Surrogate-model predictions

Crystal & Case & Theory & Kinetic barrier to long-range diffusion [eV] \\
\hline
wurtzite ZnO & substitutional Mo on the Zn sublattice diffusing with a Zn vacancy carrying total charge +2 & ML-predicted r2SCAN & 1.86 \\